ML-r²SCAN+rVV10 predicts that manganese dissolved at low concentration in Ni (space group No. 194) has a solution energy E_sol (elemental solute reference) of -0.43 eV.

ML-r²SCAN predicts that a (131)-oriented VTi4C5 surface (space group No. 12) has a WF of 4.25 eV.

ML-r²SCAN predicts that Ti6Zn28Co3Ag8Au2 (space group R-3) has a rigidity modulus of 44.2 GPa.

ML-r²SCAN predicts that amorphous Al0.64Si0.36O1.201N0.319 (remark: a learned potential made the glass) has an energy of formation per atom of -2.59 eV/atom.